crystal & space group & method & density [g/cm^3] \\
\hline
Y3Hf3Fe4B4 & P-3m1, trigonal & ML-r2SCAN & 8.07 \\
ScNTe & Pnma & ML-r2SCAN+rVV10 & 5.29 \\
sulfur trioxide & Cmcm, orthorhombic & ML-r2SCAN & 2.38 \\
Ga4RhN5 & P-4m2 & ML-r2SCAN & 6.53 \\
Sr2CoH6 & Fm-3m, cubic & ML-r2SCAN & 3.87 \\
GaY7 & Fm-3m, cubic & ML-r2SCAN & 4.77 \\
Y2In27CuSn6 & P-6m2 & ML-r2SCAN & 7.17 \\
BiGaO3 & P21 & ML-HSE06 & 7.35 \\
CaEuGe2Pd2 & Cmcm, orthorhombic & ML-r2SCAN & 7.04 \\
P2NHF4 & P2_1/c, monoclinic & ML-r2SCAN+rVV10 & 2.27 \\
ScMo2N3 & P1, triclinic & ML-r2SCAN & 7.17 \\
Mg3BeB16 & Pm, monoclinic & ML-r2SCAN+rVV10 & 2.41 \\